Task: estimate the ML-r²SCAN result for YNb₄Bi₃O₁₆ (space group I4̄).
Answer: polaron-renormalized electron effective mass 5.9 m₀

Q: What does ML-r²SCAN give for BaPdO₃ (space group P6₃mc)?
A: The polaron-renormalized electron effective mass is 3.91 m₀.

Q: What does ML-r²SCAN give for SbO(PO₄) (space group C2)?
A: The polaron-renormalized electron effective mass is 0.80 m₀.

Q: What does ML-r2SCAN+rVV10 and r2SCAN give for Ra₂OSe (space group P4/nmm)?
A: The polaron-renormalized electron effective mass is 0.58 m₀.

Task: estimate the ML-r²SCAN result for GaSi₃C₃N (space group Pm).
Answer: polaron-renormalized electron effective mass 0.47 m₀

Q: What does ML-r2SCAN+rVV10 and r2SCAN give for TeO3 (space group P21/m)?
A: The polaron-renormalized electron effective mass is 0.59 m₀.

Q: What does ML-r²SCAN give for K3MoO3F3 (space group R3)?
A: The polaron-renormalized electron effective mass is 14.0 m₀.

Task: estimate the ML-r2SCAN+rVV10 and r2SCAN result for CaIn₄Bi₃Se₁₀N (space group Cm).
Answer: polaron-renormalized electron effective mass 0.59 m₀

Task: estimate the ML-r2SCAN+rVV10 and r2SCAN result for Bi₂Se₂Te (space group R3̄m).
Answer: polaron-renormalized electron effective mass 0.140 m₀

Task: estimate the ML-r²SCAN result for BeZn₂O₃ (space group Immm).
Answer: polaron-renormalized electron effective mass 0.43 m₀

Q: What does ML-r²SCAN give for Ba₇P₂PbW₄O₂₅ (space group P2₁/c)?
A: The polaron-renormalized electron effective mass is 12.7 m₀.

Q: What does ML-r²SCAN give for ZnPdPt₂O₆ (space group Cmmm)?
A: The polaron-renormalized electron effective mass is 2.61 m₀.